Estimated by a model fitted to DFT

We ran estimated r2SCAN+rVV10 on Pnma ZrPtGe(001) on top of Pm-3m Pd3Sn(110) and found that its work of separation is 3.3 J/m².
We ran estimated r2SCAN+rVV10 on Pm-3m CoGa(110) on top of Pm-3m ZrRh3(110) and found that its work of separation is 4.2 J/m².
We ran estimated r2SCAN+rVV10 on Fm-3m Co(111) on top of Pm-3m HoHg(110) and found that its work of separation is 2.95 J/m².
We ran estimated r2SCAN+rVV10 on I41/amd Sn(101) on P63/mmc MoSe2(0001) (remark: this method failed a lab check: work of separation) and found that its work of separation is 0.42 J/m².
We ran estimated r2SCAN+rVV10 on P4mm BaTiO3(110) on top of Fm-3m K2Te(111) and found that its work of separation is 0.28 J/m².
We ran estimated r2SCAN+rVV10 on P6_3/mmc Ru(0001) on top of I4/mmm Na2HgO2(110) (remark: this method failed a lab check: work of separation) and found that its work of separation is 2.38 J/m².
When I4/mmm VNi3(001) on top of Pm-3m Fe4N(100) is calculated with estimated r2SCAN+rVV10, the work of separation is 5.06 J/m².
We ran estimated r2SCAN+rVV10 on P42/mnm MgF2(100) on Fm-3m Cs2GeF6(110) and found that its work of separation is 0.55 J/m².
When P4/nmm Ta2Se(001) on top of P6_3/mmc PtSb(10-10) is calculated with estimated r2SCAN+rVV10, the work of separation is 0.47 J/m².
When Fm-3m Co2FeSi(111) on top of P-3m1 Sm2O2S(0001) is calculated with estimated r2SCAN+rVV10 (remark: this method failed a lab check: work of separation), the work of separation is 2.62 J/m².
We ran estimated r2SCAN+rVV10 on P63/mmc C(0001) on P3121 GaPO4(0001) (remark: this method failed a lab check: work of separation) and found that its work of separation is 0.37 J/m².
We ran estimated r2SCAN+rVV10 on Sb(0001) bonded to rutile-structured MgF2(110) (remark: this method failed a lab check: a work of adhesion's change between two substrates) and found that its work of separation is 0.25 J/m².